ML-HSE06 + spin-orbit coupling gives the In$_x$Ga$_{1-x}$P (x = 0.875)/aluminum antimonide heterojunction, strained to InP (001) an estimated energy gap of the second layer of 1.1 eV.

ML-r2SCAN gives AgInSe2 (space group C2) a vibrational Helmholtz free energy at 600 K of -229 meV/atom.

ML-r2SCAN predicts that amorphous Co$_3$P$_2$ (remark: a learned potential made the glass) has a mean nearest-neighbour bond distance of 2.42 Å.

ML-r2SCAN shifted to the HSE06 gap gives Mg$_2$Mn$_4$Cd$_6$Se$_3$S$_9$ (space group #8) a real part of the complex refractive index at 589 nm of 2.4.

ML-r2SCAN predicts that Ga$_5$Mo$_3$As$_3$WSe$_{11}$ (space group #25) has a maximum longitudinal piezoelectric coefficient d$_{33}$* of 1 pC/N.

ML-r2SCAN+U gives lithium chromium titanium oxide (Li$_3$Cr$_2$TiO$_6$) (space group #2) a density of states effective mass of holes of 8 m_0.

ML-r2SCAN gives palladium gallium antimonide (Pd$_5$GaSb$_2$) (space group #139) a Young's modulus E of 81 GPa.

ML-r2SCAN+rVV10 with HSE06 band edges gives an As atom occupying a Se lattice site in GeSeO (space group #14) (in the growth that favours it most) (remark: further charges may be stable) an E$_{form}$ at the VBM (q = 0) of 1.2 eV.

ML-r2SCAN gives manganese tin nitride (Mn$_3$SnN) (space group #221) a vibrational Helmholtz free energy at 50 K of 41 meV/atom.

ML-r2SCAN shifted to the HSE06 gap gives thallium calcium telluride (Tl$_2$CaTe$_2$) (space group #166) an estimated absorption onset energy minus bandgap of 0.88 eV.

ML-r2SCAN gives terbium technetium oxide (Tb$_2$Tc$_2$O$_7$) (space group #227) a m*$_{DOS}$ (electrons) of 2.6 m_0.

ML-r2SCAN gives the La-Ag-Ir-Rh compound La$_2$AgIrRh$_2$ (space group #189) a reflectance at a wavelength of 450 nm of 54 %.